Task: estimate the ML-r2SCAN meta-GGA result for AlCr3Ga2IrPt2Ru3 in P-1, no. 2.
Answer: d(log moment)/d(log volume) 1.14

Task: estimate the ML-r2SCAN meta-GGA result for Al5Cu7Zr in Imm2, no. 44.
Answer: d(log moment)/d(log volume) 1.40